Within ML-r2SCAN, against HSE06's band edges, a hydrogen interstitial defect ($\mathrm{H_{i}}$) in Bi$_{2}$W$_{3}$O$_{12}$ [Pca2$_{1}$] is found to have a distance of the deepest charge transition level from the closer band edge of 0.52 eV.
Copper-site nickel (NiCu) in Cu$_{2}$GeTeS$_{2}$ [Imm2] was studied in ML-r2SCAN, against HSE06's band edges, where its distance of the deepest charge transition level from the closer band edge equals 0.312 eV.
A hydrogen interstitial defect ($\mathrm{H_{i}}$) in ordered Ge$_{0.5}$Si$_{0.5}$O$_{2}$ [P3$_{1}$21] was studied in ML-r2SCAN, against HSE06's band edges, where its distance of the deepest charge transition level from the closer band edge equals 1.81 eV.
Arsenic-site gallium (GaAs) in MgSnAsP [I2$_{1}$2$_{1}$2$_{1}$] was studied in ML-r2SCAN+rVV10, against HSE06's band edges, where its distance of the deepest charge transition level from the closer band edge equals 0.70 eV.